Machine-learning estimates, not calculations

compound, functional, remark, result
SiO₂(101) (P4₁2₁2)/Na₃P(10-10), ML-predicted r2SCAN+rVV10, -, work of separation per unit area 2.5 J/m²
FeNi₃(110)/Sr₂NBr(10-14), ML-predicted r2SCAN+rVV10, this method failed a lab check: work of separation, work of separation per unit area 1.15 J/m²
GdNbO₄(22-1)/MgAl₂Se₄(0001), ML-predicted r2SCAN+rVV10, -, work of separation per unit area 0.46 J/m²
Sb(0001)/Mg-ended MgB₂(0001) stack, ML-predicted r2SCAN+rVV10, "this method has passed no lab check, and failed one on pairs that react", interface separation energy 0.93 J/m²